Estimates, from a fitted model

compound | ML-estimated electrical resistivity [μΩ cm]
CuFe2S4 | 695
B2CMo2Tb | 54
AsFeMg | 240
AsSnTa | 140
FeGaSb2 | 120
Ni2SbSm2 | 80
Er(Sb3Ru)4 | 330
GdLiSi | 150
Zr2AlSe | 67
Fe3.02NiCo0.048Cr0.012P1.92 | 180
La10Al2Cd2Si5 | 190
Co2CuSe4 | 270
B2GdRu2 | 60
GdIrSi | 130
cubic Au3Sb4Sr3 (I-43d, no. 220) | 120
Ce3Ga11Pd23 | 51